Estimates, from a fitted model

# ML-estimated average atomic volume [Å³]; ML-estimated energy of formation [eV/atom]
Sm5AgPb3 28.5 -0.68
In2Re2PbH6CO10 12.87 -1.24
Eu2FeMoO6 12.26 -2.62
CsLaGe2O6 16.93 -2.52
La2BaIrO6 14.96 -2.80
Na3O4Ta 12.18 -2.55
FeH12Si2S2O12F6 10.16 -1.63
ScAgSi 17.52 -0.59